# Output of a DFT surrogate for real and hypothetical materials

ML-r²SCAN+rVV10 run on CdBeSe2 (space group Cc), (13-1) surface, from the bulk band edges finished: ionisation energy = 5.99 eV
ML-HSE06 hybrid DFT run on InTl3U4O12(001) surface (space group P-4, No. 81), from the bulk band edges finished: ionisation energy = 4.97 eV
ML-HSE06 hybrid DFT run on CrGaO3(131) surface (space group C2/m, No. 12), from the bulk band edges finished: ionisation energy = 7.07 eV
ML-r2SCAN meta-GGA run on Si8C7ONH(0001) surface (space group P3m1, No. 156), from the bulk band edges finished: ionisation energy = 4.83 eV
ML-HSE06 hybrid DFT run on VCoO4(112) surface (space group Cmcm, No. 63), from the bulk band edges finished: ionisation energy = 8.92 eV
ML-HSE06 hybrid DFT run on MgSi12C12(11-21) surface (space group P-6m2, No. 187), from the bulk band edges finished: ionisation energy = 5.56 eV
ML-r²SCAN+U run on LaAs3O4(100) surface (space group Pm-3n, No. 223), from the bulk band edges finished: ionisation energy = 5.09 eV
ML-HSE06 hybrid DFT run on BSe (boron monoselenide) (space group P4bm, No. 100), (100)-oriented surface, from the bulk band edges finished: ionisation energy = 5.56 eV
ML-r2SCAN meta-GGA run on La3MgAlS7 (space group P63), (10-10) surface, from the bulk band edges finished: ionisation energy = 5.59 eV
ML-r2SCAN meta-GGA run on ZnV6Ca2Si2O22(201) surface (space group P-1, No. 2), from the bulk band edges finished: ionisation energy = 8.16 eV
ML-HSE06 hybrid DFT run on Al31CdAs31Po(10-11) surface (space group R3m, No. 160), from the bulk band edges finished: ionisation energy = 5.51 eV
ML-r2SCAN meta-GGA run on Mg3BiSb2As3O15 (space group Cc), (13-1) surface, from the bulk band edges finished: ionisation energy = 6.94 eV